compound  space group  system  theory  remark  result
rhombohedral BaZrO3  R-3c, no. 167  Dy_Ba  ML-r²SCAN with HSE06 band edges  further charges may be stable; 4f levels left out  (+1/0) donor level above the valence band 4.7 eV
CaZn3Ga2Ge4O15  P1  -  ML-r²SCAN  -  r2SCAN high-frequency relative permittivity 3.4
trigonal CaNi6B4  P-3m1, no. 164  -  ML-r²SCAN  -  shear modulus 77 GPa
CaHfRu6B4  Pmmm  neutral Hf vacancy, Hf-rich  ML-r²SCAN  -  ΔEf 4.8 eV
glassy Ge0.1As0.32Te0.58  -  -  ML-r²SCAN+D3  a learned potential made the glass  predicted band gap Eg excluding band-tail states 1.0 eV
crystalline Mo3CaC4 in contact with HfO2  -  -  ML-r²SCAN  a learned potential made the glass; this method failed a lab check  effective gate work function φm,eff 3.7 eV
Sr3Sc2O6  I4/mmm  Zr on Sc's site  ML-HSE  further charges may be stable  (+1/0) donor level above the valence band 3.6 eV
triclinic Al6ZnB4S16  P1, no. 1  -  ML-r²SCAN  -  shear modulus 38 GPa
Ti-ended TiB2 (0001)–Cu3Au (111) interface  -  -  ML-r²SCAN+rVV10  this method failed a lab check  interfacial work of separation 4.3 J/m2
orthorhombic HfGeH  Cmcm, no. 63  -  ML-r²SCAN  -  shear modulus 73 GPa
monoclinic Co3MnSe4  P2_1, no. 4  -  ML-HSE06 with spin-orbit coupling where it matters, averaged at 300 K, over all directions  -  HSE06 mean hole effective mass mh* 1.9 m_0
tetragonal LiCuIn2Te4  I-4, no. 82  -  ML-r²SCAN  -  electron effective mass 0.13 m_0